{"compound": "Cu", "space_group": "Im-3m, cubic", "system": "Y as a dilute alloying solute", "method": "ML-DFT (r2SCAN)", "solution energy relative to the elemental solute [eV]": 1.03}
{"compound": "As", "space_group": "R-3m, rhombohedral", "system": "Al as a dilute alloying solute", "method": "ML-r²SCAN+rVV10", "solution energy relative to the elemental solute [eV]": 0.10}